# Properties predicted by machine learning for real and hypothetical materials

ML-r²SCAN run on a-Al₂O₃ with a crystalline Zr₃TiN₄ overlayer (remark: a learned potential made the glass) finished: unrelaxed work of separation = 1.63 J/m²
ML-r²SCAN run on OsCr on amorphous HfSiO4 (remark: a learned potential made the glass) finished: unrelaxed work of separation = 1.64 J/m²
ML-r²SCAN run on a-HfO₂ with a crystalline NbBi overlayer (remark: a learned potential made the glass) finished: unrelaxed work of separation = 0.76 J/m²
ML-r²SCAN run on a-SiO₂ with a TlLa overlayer (remark: a learned potential made the glass) finished: unrelaxed work of separation = 1.81 J/m²
ML-r²SCAN run on a-Al₂O₃ with a largely disordered LuTi overlayer (remark: a learned potential made the glass) finished: unrelaxed work of separation = 4.68 J/m²
ML-r²SCAN run on a-HfSiO₄ with a crystalline Ta overlayer (remark: a learned potential made the glass) finished: unrelaxed work of separation = 2.56 J/m²
ML-r²SCAN run on crystalline Mo3YN4 on amorphous HfO2 (remark: a learned potential made the glass) finished: unrelaxed work of separation = 2.38 J/m²
ML-r²SCAN run on a-Al₂O₃ with a crystalline IrC overlayer (remark: a learned potential made the glass) finished: unrelaxed work of separation = 1.48 J/m²
ML-r²SCAN run on a-Al₂O₃ with a largely disordered Tl overlayer, with 2 O/nm² at the interface (remark: a learned potential made the glass) finished: unrelaxed work of separation = 1.52 J/m²
ML-r²SCAN run on a-HfSiO₄ with a Hf₃Mo overlayer (remark: a learned potential made the glass) finished: unrelaxed work of separation = 2.92 J/m²
ML-r²SCAN run on BaPb on amorphous Al2O3 (remark: a learned potential made the glass) finished: unrelaxed work of separation = 1.55 J/m²
ML-r²SCAN run on a-Al₂O₃ with a largely disordered Fe₃Hf overlayer, with 7 O/nm² at the interface (remark: a learned potential made the glass) finished: unrelaxed work of separation = 2.87 J/m²
ML-r²SCAN run on a-HfSiO₄ with a largely disordered Lu overlayer, with 2 O/nm² at the interface (remark: a learned potential made the glass) finished: unrelaxed work of separation = 4.01 J/m²
ML-r²SCAN run on largely disordered HfPb on amorphous HfO2 with 4.5 O/nm² between them (remark: a learned potential made the glass) finished: unrelaxed work of separation = 3.59 J/m²
ML-r²SCAN run on Pd3Tc on amorphous HfO2 (remark: a learned potential made the glass) finished: unrelaxed work of separation = 1.36 J/m²
ML-r²SCAN run on In3Cu on amorphous HfSiO4 (remark: a learned potential made the glass) finished: unrelaxed work of separation = 0.24 J/m²